Neural-network predictions for materials that may not exist (not simulated directly).

crystal & theory & unrelaxed work of separation [J/m²] \\
\hline
monolayer PtSe2 on Ag(110) & ML-r2SCAN+rVV10 & 0.93 \\
monolayer WSSe (S side down) on Pd(111) & ML-r2SCAN+rVV10 & 1.32 \\
1L-MoSSe (Se side down) supported on Cd(10$\bar{1}$0) & ML-r2SCAN+rVV10 & 0.43 \\
1L-BiOBr supported on NiAl(110) & ML-r2SCAN+rVV10 & 0.28 \\
monolayer BiOBr on Pd(100) & ML-r2SCAN+rVV10 & 0.80 \\
1L-Sb$_2$Te$_3$ supported on NbSe$_2$ & ML-r2SCAN+rVV10 & 0.31 \\
1L-WSi$_2$N$_4$ supported on ZrSiSe & ML-r2SCAN+rVV10 & 0.31 \\
monolayer SnO on Mo(100) & ML-r2SCAN+rVV10 & 2.40 \\
monolayer SnS2 on Rh(111) & ML-r2SCAN+rVV10 & 3.16 \\
monolayer MoSi2N4 on Sb(01-12) & ML-r2SCAN+rVV10 & 0.31 \\
1L-h-BN supported on Sn(101) & ML-r2SCAN+rVV10 & 0.27 \\
monolayer α-In2Se3 (tetrahedral In down) on Pd(111) & ML-r2SCAN+rVV10 & 1.19 \\
monolayer MoSe2 on IrO2(110) & ML-r2SCAN+rVV10 & 0.51 \\
monolayer ZrSe2 on VSe2 & ML-r2SCAN+rVV10 & 0.27 \\
monolayer WSi2N4 on Nb(110) & ML-r2SCAN+rVV10 & 0.46 \\
1L-MoSSe (Se side down) supported on Ir(100) & ML-r2SCAN+rVV10 & 1.59 \\
1L-WSSe (Se side down) supported on Al(110) & ML-r2SCAN+rVV10 & 0.48 \\
1L-WSi$_2$N$_4$ supported on Zr(0001) & ML-r2SCAN+rVV10 & 0.79 \\
monolayer WSSe (S side down) on Ti2CCl2 & ML-r2SCAN+rVV10 & 0.29 \\
1L-phosphorene supported on Ca$_2$N & ML-r2SCAN+rVV10 & 1.83 \\
monolayer PdSe2 on ZrC(100) & ML-r2SCAN+rVV10 & 1.30 \\
1L-BiOCl supported on TaSe$_2$ & ML-r2SCAN+rVV10 & 0.22 \\
1L-h-BN supported on PtTe$_2$ & ML-r2SCAN+rVV10 & 0.25 \\
monolayer SnSe on Pb(111) & ML-r2SCAN+rVV10 & 0.51 \\